Machine-learning estimates, not calculations

| Crystal | Method | Remark | Work of separation [J/m²] |
|---|---|---|---|
| Cu(110)/NbRu(101) interface | ML-estimated r2SCAN+rVV10 | - | 3.88 |
| Fm-3m YH2(111) on R-3m Pt3Te4(0001) | ML-estimated r2SCAN+rVV10 | - | 1.05 |
| ScPd3(110)/Ca3SiO(100) interface | ML-estimated r2SCAN+rVV10 | this method failed a lab check: work of separation | 2.29 |
| TbHg(100)/PtCoO2(0001) interface | ML-estimated r2SCAN+rVV10 | - | 5.6 |
| P6/mmm YCu5(11-21) on Pm-3m LuMg(111) | ML-estimated r2SCAN+rVV10 | - | 2.8 |
| Pb(001) on a ZrO2(001) (baddeleyite structure) substrate | ML-estimated r2SCAN+rVV10 | this method failed a lab check: a work of adhesion's change between two substrates | 0.47 |
| SrAg5(0001)/Rb2Se(111) interface | ML-estimated r2SCAN+rVV10 | this method failed a lab check: work of separation | 0.5 |
| Ru7B3(10-10)/LaTe(100) interface | ML-estimated r2SCAN+rVV10 | - | 2.75 |
| PdTe2(0001)/PtTe(0001) interface | ML-estimated r2SCAN+rVV10 | - | 0.71 |
| Ga(010) on a TiO2-terminated SrTiO3(001) (cubic perovskite type) substrate | ML-estimated r2SCAN+rVV10 | this method failed a lab check: a work of adhesion's change between two substrates | 0.78 |
| ZrRh3(111)/Zn2PN3(100) interface | ML-estimated r2SCAN+rVV10 | this method failed a lab check: work of separation | 2.28 |
| TiAl(101) on a TiSi2(001) (C54 structure) substrate | ML-estimated r2SCAN+rVV10 | this method has passed no lab check, and failed one on pairs that react | 3.77 |
| P4/mbm Hf3Ge2(100) on Pnma Co2Si(100) | ML-estimated r2SCAN+rVV10 | - | 5.62 |
| AlB2-type YSi2(10-11)/RuB2(110) interface | ML-estimated r2SCAN+rVV10 | - | 2.43 |
| BaNb4O6(001)/AgAlO2(10-10) interface | ML-estimated r2SCAN+rVV10 | this method failed a lab check: work of separation | 1 |
| hexagonal La(0001)/TmIn3(110) interface | ML-estimated r2SCAN+rVV10 | - | 2.18 |
| P63/mmc Mg(0001) on I41/a SrMoO4(001) | ML-estimated r2SCAN+rVV10 | this method failed a lab check: work of separation | 0.59 |
| Ni2In3(01-11)/CrSi2(10-10) interface | ML-estimated r2SCAN+rVV10 | this method failed a lab check: work of separation | 2.61 |
| Na(110)/WSe2(0001) interface | ML-estimated r2SCAN+rVV10 | this method failed a lab check: work of separation | 0.61 |
| P42/mnm CrO2(110) on P-3m1 SrMg2N2(0001) | ML-estimated r2SCAN+rVV10 | this method failed a lab check: work of separation | 1.98 |
| C2/m NbTe2(20-1) on Pm-3m TmIn3(111) | ML-estimated r2SCAN+rVV10 | - | 0.92 |
| MgAg(100)/LaZn5(11-21) interface | ML-estimated r2SCAN+rVV10 | - | 2.04 |
| HfGeTe4(010)/RbSmO2(10-14) interface | ML-estimated r2SCAN+rVV10 | - | 0.46 |
| Pnnm CuSe2(001) on I4/mmm Dy2O2Te(101) | ML-estimated r2SCAN+rVV10 | this method failed a lab check: work of separation | 0.73 |